Output of a DFT surrogate

ML-r2SCAN with HSE06 band edges gives the C_O defect in UVSn3H3O13 (P21/c, #14) (remark: further charges may be stable) an E(-1/0) - E_VBM of 2.42 eV.